Estimated by a model fitted to DFT

tetragonal tantalum dioxide (110)/cubic cesium tellurium bromide (100) junction by surrogate r²SCAN+rVV10 (remark: this method failed a lab check: work of separation) → interface separation energy 0.6 J m-2
α-Ti2Se(110)/cubic sodium selenide (110) junction by surrogate r²SCAN+rVV10 (remark: this method failed a lab check: work of separation) → interface separation energy 1.1 J m-2
titanium disilicide (111) [Fddd]/orthorhombic indium monosulfide (100) junction by surrogate r²SCAN+rVV10 (remark: this method failed a lab check: work of separation) → interface separation energy 0.6 J m-2
hexagonal technetium(0001)/cubic ruthenium disulfide (100) junction by surrogate r²SCAN+rVV10 (remark: this method failed a lab check: work of separation) → interface separation energy 2.8 J m-2
cubic potassium magnesium fluoride (100)/tetragonal Cu2HgGeS4(001) junction by surrogate r²SCAN+rVV10 → interface separation energy 0.4 J m-2
cubic LaRh2(100)/cubic LaRu2(100) junction by surrogate r²SCAN+rVV10 → interface separation energy 3.7 J m-2
cementite-type Cr3C(011)/cubic lanthanum aluminate (110) junction by surrogate r²SCAN+rVV10 (remark: this method failed a lab check: work of separation) → interface separation energy 2.6 J m-2
R-3m CuAlO2(01-12) on Fm-3m SrF2(110) by surrogate r²SCAN+rVV10 → interface separation energy 0.8 J m-2
cubic Co2MnSi(110)/cubic niobium carbide (100) junction by surrogate r²SCAN+rVV10 → interface separation energy 2.7 J m-2
D03 triiron silicide (111)/cubic nickel monoaluminide (110) junction by surrogate r²SCAN+rVV10 → interface separation energy 3 J m-2
Fm-3m La(110) on Cmcm FeAl6(100) by surrogate r²SCAN+rVV10 → interface separation energy 2.6 J m-2
bcc molybdenum(110)/tin selenide (100) [Pnma] junction by surrogate r²SCAN+rVV10 (remark: this method failed a lab check: work of separation) → interface separation energy 2.2 J m-2
NiAs-type rhodium monotelluride (10-10)/perovskite calcium stannate (100) junction by surrogate r²SCAN+rVV10 (remark: this method failed a lab check: work of separation) → interface separation energy 0.6 J m-2
orthorhombic Zr3AlN(010)/cubic rubidium hexachloroplatinate (111) junction by surrogate r²SCAN+rVV10 (remark: this method failed a lab check: work of separation) → interface separation energy 2 J m-2
tetragonal copper aluminum disulfide (110)/cubic potassium chloride (110) junction by surrogate r²SCAN+rVV10 → interface separation energy 0.5 J m-2
Os(0001) on Hf-ended SrHfO3(010) (orthorhombic perovskite structure) by surrogate r²SCAN+rVV10 (remark: this method failed a lab check: a work of adhesion's change between two substrates) → work of interfacial separation per unit area 1.6 J m-2
hcp osmium(10-11)/cubic YIr2(111) junction by surrogate r²SCAN+rVV10 → interface separation energy 4.6 J m-2
film of lead(001) on fluorite-type strontium fluoride (110) by surrogate r²SCAN+rVV10 (remark: this method failed a lab check: a work of adhesion's change between two substrates) → work of interfacial separation per unit area 0.3 J m-2
tetragonal barium molybdate (112)/hexagonal magnesium telluride (11-20) junction by surrogate r²SCAN+rVV10 → interface separation energy 0.7 J m-2
B2 VTc(110)/orthorhombic SrN6(011) junction by surrogate r²SCAN+rVV10 (remark: this method failed a lab check: work of separation) → interface separation energy 2.2 J m-2
tetragonal CuAu(110)/fcc actinium(110) junction by surrogate r²SCAN+rVV10 → interface separation energy 2.6 J m-2
cubic zirconium nitride (100)/trigonal silicon ditelluride (0001) junction by surrogate r²SCAN+rVV10 → interface separation energy 1.7 J m-2
hexagonal scandium monotelluride (10-11)/tetragonal Ti5Se4(110) junction by surrogate r²SCAN+rVV10 → interface separation energy 0.9 J m-2
A15 Nb3Te(111)/tetragonal Sr2ZnN2(001) junction by surrogate r²SCAN+rVV10 (remark: this method failed a lab check: work of separation) → interface separation energy 2.3 J m-2